Machine-learning estimates, not calculations

HfZrO4 (Pc), nearest-neighbor pair of interstitial Li and Ba on the Hf site, an ordered alloy / estimated HSE06 / binding energy with the Fermi level at the host's own trapped hole's level: -0.08 eV
wurtzite AlN, Mn_Al-Zr_Al complex / ML-predicted HSE06 / binding energy (attraction positive) for Mn_Al(-1) + Zr_Al(+1) → Mn_Al–Zr_Al(0): 0.76 eV
monoclinic HfO2 (P21/c), K on Hf's site next to La on Hf's site / surrogate HSE06 / binding energy (attraction positive) for K_Hf(+1) + La_Hf(-1) → K_Hf–La_Hf(0): 0.63 eV
SiGe, ordered as zinc blende (the real alloy is random), nearest-neighbor pair of a C_Ge substitution and B replacing a Si atom / ML-HSE06 / energy released by the reaction B_Si(-1) + C_Ge(0) → B_Si–C_Ge(-1): -0.48 eV
CuAu-I ordered InGaAs2, Si_Ga-Y_Ga complex, an ordered alloy / ML-predicted HSE06 / binding energy for all-neutral constituents: 0.06 eV
zinc-blende InP (F-43m), B on In's site next to Si on In's site / ML-HSE06 / binding energy of the complex formed via B_In(0) + Si_In(+1) → B_In–Si_In(+1): -0.09 eV
rock-salt MgO, interstitial Be in the first coordination shell of an interstitial Na atom / ML-HSE06 / binding energy (positive if they attract) (between neutral defects): 0.45 eV
cubic In2O3, potassium in place of one indium atom next to a zinc atom occupying an indium site / ML-predicted HSE06 / association energy for K_In(0) + Zn_In(+1) → K_In–Zn_In(+1): 1.46 eV
θ-alumina (C2/m, #12), P incorporated on the Al sublattice neighboring a vanadium interstitial / ML-predicted HSE06 / binding energy of the complex for Fermi energy at the conduction band edge (> 0 is attractive): 2.46 eV
baddeleyite (ZrO2), nearest-neighbor pair of Zn on the Zr site and Sr replacing a Zr atom / ML-predicted HSE06 / pair binding energy (Sr_Zr(0) + Zn_Zr(-1) → Sr_Zr–Zn_Zr(-1)): 1.49 eV
4H-SiC (P63mc), complex of an Ag_Si substitution and interstitial O / surrogate HSE06 / binding energy for E_F pinned at the valence band's top: 1 eV
anatase TiO2, one Ni atom in an interstitial position next to La at a site normally held by Ti / ML-HSE06 / binding energy (positive if they attract) (La_Ti(-1) + Ni_i(+1) → La_Ti–Ni_i(0)): 0.18 eV
diamond cubic Si (Fd-3m), interstitial Cu next to interstitial Na / surrogate HSE06 / energy gain upon Cu_i(+1) + Na_i(+1) → Cu_i–Na_i(+2): -0.23 eV
wurtzite ZnO (P63mc), complex of a Mg_Zn substitution and a P atom occupying an O site / estimated HSE06 / binding energy associated with Mg_Zn(0) + P_O(-1) → Mg_Zn–P_O(-1): -0.33 eV
rhombohedral LaAlO3, Ga on Al's site next to Ga on La's site / ML-estimated HSE06 / pair binding energy at total charge +1: 0.13 eV
C-type Y2O3, complex of a Be_Y substitution and a fluorine atom at an interstitial site / surrogate HSE06 / binding energy when E_F lies at mid-gap: 0.04 eV